All values below are estimates from a machine-learned model of what the named method would give, not calculations or measurements. Some random noise has been added.

The relaxed work of adhesion obtained with surrogate r2SCAN for the Ru(0001)/O-terminated PdCoO₂(0001) (delafossite structure) stack with 4.2 atoms/nm² of C between the layers (remark: not checked against measurements) is 2.44 J/m2.
Modelling the Ag-N pair (Agᵢ–N_O) in HfSiO₄ (hafnium silicate) (No. 141) with surrogate HSE06, one finds that the Eb for neutral defects (positive means attraction) is 4.7 eV.
Evaluating the binding energy Eb (neutral defects, positive if bound) for a pair made of a cobalt interstitial defect and an oxygen dopant on a germanium site in zinc-blende Si₀.₅Ge₀.₅ (ordered alloy structure) with surrogate HSE06 gives 1.71 eV.
For the In_{Ge}–Nb_{Si} center in zinc-blende SiGe (an ordered alloy), the surrogate HSE06 binding energy (positive if they attract) (between neutral defects) is 0.5 eV.
We consider the Pb(001)/Mo₂C(111) (ζ-Fe2N structure) junction incorporating B at 0.58 monolayer coverage (remark: this method has passed no lab check, and failed one on pairs that react), for which the surrogate r²SCAN+rVV10 work of separation (relaxed separated slabs minus the joined interface, per unit area, with the impurity on its preferred side) is 1.8 J/m2.
